Values estimated by a neural network for real and hypothetical materials (not simulated directly).

ML-GW (G0W0 from HSE06) run on Ag2 Se5 Ta2 (No. 155) finished: predicted band gap = 0.36 eV